{"formula": "Hg₃BiPbS₂F₇", "sg": "P-1, no. 2", "xc": "ML-HSE06", "predicted spin-orbit-corrected direct band-gap energy [eV]": 3.7}
{"formula": "As₂TeS₂", "sg": "Cc, no. 9", "xc": "ML-HSE06", "predicted spin-orbit-corrected direct band-gap energy [eV]": 1.6}
{"formula": "Cs3K2H5", "sg": "C2/m", "xc": "ML-HSE06", "predicted spin-orbit-corrected direct band-gap energy [eV]": 3.5}
{"formula": "Rb₂AlI₇", "sg": "I4/mmm, no. 139", "xc": "ML-r2SCAN+rVV10", "predicted spin-orbit-corrected direct band-gap energy [eV]": 1.7}
{"formula": "YTiAsO₆", "sg": "P2₁/c, no. 14", "xc": "ML-r2SCAN", "predicted spin-orbit-corrected direct band-gap energy [eV]": 3.5}
{"formula": "Sc₃InSe₆", "sg": "P3m1, no. 156", "xc": "ML-HSE06", "predicted spin-orbit-corrected direct band-gap energy [eV]": 1.6}
{"formula": "Cs₃BaCd₂F₉", "sg": "P-3m1, no. 164", "xc": "ML-HSE06", "predicted spin-orbit-corrected direct band-gap energy [eV]": 6.5}
{"formula": "Zn₄HgS₅", "sg": "R3m, no. 160", "xc": "ML-r2SCAN", "predicted spin-orbit-corrected direct band-gap energy [eV]": 1.3}
{"formula": "Pa2OI8", "sg": "Immm", "xc": "ML-HSE06", "predicted spin-orbit-corrected direct band-gap energy [eV]": 1.8}
{"formula": "Ba₃Se₂S", "sg": "C2/c, no. 15", "xc": "ML-HSE06", "predicted spin-orbit-corrected direct band-gap energy [eV]": 2.9}
{"formula": "Fr3RbF4", "sg": "Cmmm", "xc": "ML-HSE06", "predicted spin-orbit-corrected direct band-gap energy [eV]": 6.1}
{"formula": "CaPb₂SnCl₈", "sg": "P2/m, no. 10", "xc": "ML-r2SCAN+rVV10", "predicted spin-orbit-corrected direct band-gap energy [eV]": 2.6}